# Approximate values from a learned model for possibly hypothetical materials

Zr11VFe4O30 [Pmm2] | ML-r2SCAN+U and HSE06 | reflectivity below the band gap 0.148
C6H12MnP8O4 [P-1] | ML-HSE06 hybrid DFT | reflectivity below the band gap 0.080